Machine-learning estimates for known or invented materials (not calculations).

Within ML-r2SCAN shifted to the HSE06 gap, Ga4Zr3O12 (space group P2/c) is found to have an onset of direct absorption at 10 per μm of 6.2 eV. Within ML-r2SCAN+rVV10 shifted to the HSE06 gap, Pb2SeO (space group R-3m) is found to have an onset of direct absorption at 10 per μm of 2.1 eV. Gd5Tm2O10Br (space group C2/m) was studied in ML-r2SCAN shifted to the HSE06 gap, where its onset of direct absorption at 10 per μm equals 6.2 eV. K2TiSe3 (space group Cmc21) was studied in ML-r2SCAN+rVV10 shifted to the HSE06 gap, where its onset of direct absorption at 10 per μm equals 2.3 eV. C8H12ClZr3S (space group P-1) was studied in ML-r2SCAN+rVV10 shifted to the HSE06 gap, where its onset of direct absorption at 10 per μm equals 2.7 eV. Within ML-r2SCAN+rVV10 shifted to the HSE06 gap, anhydrous potassium alum (KAl(SO4)2) (space group Fmm2) is found to have an onset of direct absorption at 10 per μm of 9.5 eV. Within ML-r2SCAN shifted to the HSE06 gap+SOC, K2US4 (space group I4/mmm) is found to have an onset of direct absorption at 10 per μm of 1.5 eV. MnGaSb2O8 (space group P21/c) was studied in ML-r2SCAN+U shifted to the HSE06 gap, where its onset of direct absorption at 10 per μm equals 4.2 eV. Within ML-r2SCAN+U shifted to the HSE06 gap, manganic carbonate (Mn2(CO3)3) (space group P-1) is found to have an onset of direct absorption at 10 per μm of 3.0 eV. Within ML-r2SCAN+rVV10 shifted to the HSE06 gap, Cu(NH3)Cl (space group I213) is found to have an onset of direct absorption at 10 per μm of 5.1 eV. Within ML-r2SCAN+rVV10 shifted to the HSE06 gap, La6ReBr10 (space group P1) is found to have an onset of direct absorption at 10 per μm of 1.1 eV. Within ML-r2SCAN+rVV10 shifted to the HSE06 gap, TlAg2Br2Cl (space group Cmcm) is found to have an onset of direct absorption at 10 per μm of 4.2 eV.